Estimated by a model fitted to DFT

Calculations on Ca on Zr's site next to interstitial Mn in monoclinic ZrO2 in P21/c with estimated HSE (remark: shallow levels aren't counted) yield a (+1/0) thermodynamic transition level above the valence band edge of 2.42 eV.
With ML-predicted HSE, we obtain for the Si-Cr pair (Si_C–Cr_i) in 4H-silicon carbide (remark: shallow levels aren't counted) a (+3/+2) thermodynamic transition level above the valence band edge of 0.15 eV.
Calculations on the Na-Li pair (Na_Ga–Li_i) in hexagonal gallium nitride with ML-predicted HSE yield an association energy (Na_Ga^× + Li_i^• → (Na_Ga-Li_i)^•, energy released on pairing) of 0.55 eV.
With ML-HSE, we obtain for the Mg-Mn pair (MgHf–MnHf) in orthorhombic hafnium oxide in Pca21 an association energy (E_F at the CBM, energy released on pairing) of -0.81 eV.
Calculations on the vacancy-Ni pair (v_As–Ni_i) in zinc blende aluminum arsenide with ML-estimated HSE yield an association energy (v_As^• + Ni_i^• → (v_As-Ni_i)^••, energy released on pairing) of 0.65 eV.